ML-r2SCAN predicts that neutral Va<sub>Mn</sub> in NdMn<sub>4</sub>Ag (F-43m) (μ_Mn at the Mn-rich limit) has a formation energy of 0.84 eV.